Machine-learning estimates, not calculations

Compound & Theory & Remark & W$_{sep}$ [J m-2] \\
\hline
film of cubic LaMg$_2$(111) on hexagonal Mo$_2$GaC(0001) & ML-predicted r²SCAN+rVV10 & - & 3.5 \\
film of face-centered cubic Ag(100) on fcc Pd(110) & ML-predicted r²SCAN+rVV10 & - & 2.7 \\
film of rhombohedral B$_{13}$C$_2$(0001) on hexagonal Nb$_2$AlC(0001) & ML-predicted r²SCAN+rVV10 & - & 5.6 \\
film of trigonal Sc$_2$C(0001) on rhombohedral RbErO$_2$(10$\bar{1}$4) & ML-predicted r²SCAN+rVV10 & this method failed a lab check: work of separation & 1.3 \\